Surrogate-model predictions

## I4/mmm TiAl3(101) on Pm-3m SrTiO3(100)
ML-r2SCAN+rVV10 results
remark: this method failed a lab check: work of separation
work of separation: 1.95 J/m²

## Co2AlSi2 (01-11)/VFeSb (100) interface
ML-r2SCAN+rVV10 results
remark: this method failed a lab check: work of separation
work of separation: 2.98 J/m²

## Pnma GdGaO3(100) on P21/c As2Se3(010)
ML-r2SCAN+rVV10 results
work of separation: 0.36 J/m²

## P21/c As2Se3(010) on P63/mmc BN(0001)
ML-r2SCAN+rVV10 results
work of separation: 0.25 J/m²

## PtIn2 (111)/WSe2 (0001) interface
ML-r2SCAN+rVV10 results
remark: this method failed a lab check: work of separation
work of separation: 0.46 J/m²

## Bi2SiO5 (110)/NaCl (100) interface
ML-r2SCAN+rVV10 results
work of separation: 0.23 J/m²

## P41212 SiO2(100) on Pnma Sr3SiO(100)
ML-r2SCAN+rVV10 results
work of separation: 3.12 J/m²

## BaZnOS (110)/NaLuS2 (0001) interface
ML-r2SCAN+rVV10 results
work of separation: 1.11 J/m²

## Y4C5 (100)/HfGeTe4 (010) interface
ML-r2SCAN+rVV10 results
remark: this method failed a lab check: work of separation
work of separation: 1.02 J/m²

## Cu3NbS4 (100)/Ca4Bi2O (001) interface
ML-r2SCAN+rVV10 results
work of separation: 0.9 J/m²

## CaAg (010)/NbRh3 (100) interface
ML-r2SCAN+rVV10 results
work of separation: 2.66 J/m²

## Ni (100)/Bi2Ru2O7 (110) interface
ML-r2SCAN+rVV10 results
work of separation: 2.58 J/m²

## Ta2B (001)/ScS (100) interface
ML-r2SCAN+rVV10 results
work of separation: 2.2 J/m²

## SrNb4O6 (001)/Na (110) interface
ML-r2SCAN+rVV10 results
work of separation: 1.03 J/m²

## Rh (111)/VNi3 (112) interface
ML-r2SCAN+rVV10 results
work of separation: 5.17 J/m²

## Sn (100)–LiYF4 (101) (scheelite structure) interface
ML-r2SCAN+rVV10 results
remark: this method failed a lab check: a work of adhesion's change between two substrates
work of separation: 0.28 J/m²

## CaTiO3 (010)/BaCO3 (101) interface
ML-r2SCAN+rVV10 results
work of separation: 0.95 J/m²

## Hf3AlN (010)/Mg2Si (110) interface
ML-r2SCAN+rVV10 results
remark: this method failed a lab check: work of separation
work of separation: 2.84 J/m²

## SnS2 (0001)/RbSmSe2 (0001) interface
ML-r2SCAN+rVV10 results
work of separation: 0.36 J/m²

## MgPd (100)/BiPO4 (10-10) interface
ML-r2SCAN+rVV10 results
remark: this method failed a lab check: work of separation
work of separation: 1.72 J/m²

## Dy (10-10)/LiGa (110) interface
ML-r2SCAN+rVV10 results
work of separation: 1.76 J/m²

## NbTe2 (10-1)/YbIn (100) interface
ML-r2SCAN+rVV10 results
work of separation: 1.56 J/m²

## BaSiO3 (001)/CaMg2Sb2 (10-11) interface
ML-r2SCAN+rVV10 results
work of separation: 0.71 J/m²

## Cr (110)–HfO2 (110) (polar orthorhombic hafnia structure) interface
ML-r2SCAN+rVV10 results
remark: this method failed a lab check: a work of adhesion's change between two substrates
work of separation: 2.32 J/m²